ML-r2SCAN+rVV10 gives a film of GeS(001) on HfSiO₄(110) a shortest nearest-neighbor distance across the interface of 2.49 angstrom.
ML-r2SCAN+rVV10 gives a film of LaAsTe(001) on AlInAs₂(001) [zincblende (100)] a shortest nearest-neighbor distance across the interface of 2.84 angstrom.
ML-r2SCAN+rVV10 gives a film of SiC₂N₄(111) on InSb(111)A a shortest nearest-neighbor distance across the interface of 2.19 angstrom.
ML-r2SCAN+rVV10 gives a film of CaMg₂As₂(101̄1) on Zr₃GeO₈(001) a shortest nearest-neighbor distance across the interface of 1.98 angstrom.
ML-r2SCAN+rVV10 gives a film of AgInS₂(101) on BaAu₂P₄(001) a shortest nearest-neighbor distance across the interface of 2.15 angstrom.
ML-r2SCAN+rVV10 predicts that Pm-3m FeCo(110) on Fm-3m CsH(100) has a shortest nearest-neighbor distance across the interface of 1.70 angstrom.
ML-r2SCAN+rVV10 predicts that Im-3m Na(100) on C2/m Al2O3(100) has a shortest nearest-neighbor distance across the interface of 2.58 angstrom.
ML-r2SCAN+rVV10 gives a film of Ni₃C(011̄2) on CuGaTe₂(110) a shortest nearest-neighbor distance across the interface of 2.28 angstrom.
ML-r2SCAN+rVV10 predicts that a film of Sr₂SnS₄(100) on InAs(100) has a shortest nearest-neighbor distance across the interface of 2.61 angstrom.
ML-r2SCAN+rVV10 predicts that P6/mmm YB2(11-20) on Fm-3m CoO(100) has a shortest nearest-neighbor distance across the interface of 1.66 angstrom.
ML-r2SCAN+rVV10 gives a film of ZnSe(110) on NbP(101) a shortest nearest-neighbor distance across the interface of 2.32 angstrom.
ML-r2SCAN+rVV10 gives a film of hexagonal GaN(0001)A on NaBiO₃(0001) a shortest nearest-neighbor distance across the interface of 1.88 angstrom.
ML-r2SCAN+rVV10 gives Pa-3 MgTe2(100) on P-3m1 MgBr2(0001) a shortest nearest-neighbor distance across the interface of 3.74 angstrom.
ML-r2SCAN+rVV10 predicts that Im-3m Mo(110) on Pm-3m Mg3NF3(100) has a shortest nearest-neighbor distance across the interface of 2.24 angstrom.
ML-r2SCAN+rVV10 gives a film of YSi(010) on ZnAl₂O₄(110) a shortest nearest-neighbor distance across the interface of 2.14 angstrom.
ML-r2SCAN+rVV10 gives a film of BaZnF₄(010) on SiTe₂(0001) a shortest nearest-neighbor distance across the interface of 3.19 angstrom.